Estimated by a model fitted to DFT

Ni₃N (112̄1) on top of TlBiS₂ (0001) by ML-predicted r2SCAN+rVV10 (remark: this method failed a lab check: work of separation) → work per unit area to separate the interface into two free surfaces 0.87 J m⁻²
Pt₃Te₄ (0001) on top of TiSi₂ (021) [Cmcm] by ML-predicted r2SCAN+rVV10 → work per unit area to separate the interface into two free surfaces 0.84 J m⁻²
Hf (0001) on top of RbCl (100) by ML-predicted r2SCAN+rVV10 (remark: this method failed a lab check: work of separation) → work per unit area to separate the interface into two free surfaces 0.43 J m⁻²
YF₃ (001) (β-YF3 type)–Ga (010) interface by ML-predicted r2SCAN+rVV10 (remark: this method failed a lab check: a work of adhesion's change between two substrates) → reversible work per unit area to separate the interface into two free surfaces 0.45 J m⁻²
Pt₂Ge (112̄1) on top of Mg₂SiO₄ (100) by ML-predicted r2SCAN+rVV10 (remark: this method failed a lab check: work of separation) → work per unit area to separate the interface into two free surfaces 1.14 J m⁻²
FeNi₃ (100) on top of TaB₂ (101̄2) by ML-predicted r2SCAN+rVV10 → work per unit area to separate the interface into two free surfaces 4.11 J m⁻²
Sb₂Se₃ (100) on top of LaScO₃ (001) by ML-predicted r2SCAN+rVV10 → work per unit area to separate the interface into two free surfaces 0.61 J m⁻²
Ni₃Ge (111) on top of Ba₃Nb₂O₈ (0001) by ML-predicted r2SCAN+rVV10 (remark: this method failed a lab check: work of separation) → work per unit area to separate the interface into two free surfaces 0.45 J m⁻²